Q: What does ML-r²SCAN give for Zn8Fe3Cu3Ag2 in Immm?
A: The ω_p is 4.5 eV.

Q: What does ML-r²SCAN+rVV10 give for the Au3Na2Cl(11-24) surface in P-3m1, trigonal?
A: The electron work function is 3.6 eV.

Q: What does an ML model of a learned potential give for non-crystalline (Sc2O3)0.325(SiO2)0.583(TiO2)0.093?
A: The ρ is 3.0 g/cm^3.

Task: estimate the ML-r²SCAN+rVV10 result for non-crystalline (SiO2)0.693(Y2O3)0.19(Al2O3)0.118 (remark: a learned potential made the glass).
Answer: E-modulus 89 GPa

Task: estimate the ML-r²SCAN+rVV10 result for amorphous Ge79Ta21 oxide (remark: a learned potential made the glass).
Answer: E-modulus 56 GPa

Q: What does ML-HSE give for Nb7BiB8O32 in I-42m, tetragonal?
A: The predicted VBM–CBM gap is 3.0 eV.

Task: estimate the ML-r²SCAN+rVV10 result for Cu2ZnSnS4(100) covered by Rb2Se3(010) (remark: this method failed a lab check).
Answer: work of separation 0.5 J/m²

Q: What does ML-HSE give for GaSr3Na3As4 in P63mc, hexagonal?
A: The high-frequency dielectric constant is 7.2.

Task: estimate the ML-r²SCAN result for the LuCsSi2Se5(10-1) surface in P-1, triclinic.
Answer: ionization potential (IP) 4.7 eV

Q: What does ML-r²SCAN give for a crystalline Co3Lu/amorphous HfO2 stack (remark: a learned potential made the glass; this method failed a lab check)?
A: The gate electrode EWF is 3.7 eV.

Task: estimate the ML-r²SCAN result for Sb8Se9S3O48 in C2/m, monoclinic (remark: without LO-TO splitting).
Answer: ω_max(Γ) 1156 cm⁻¹

Task: estimate the ML-r²SCAN+rVV10 result for P and Si on each other's sites in NiSi3P3 in P21, monoclinic (charge: 0).
Answer: energy required to interchange two atoms on nearby lattice sites 0.5 eV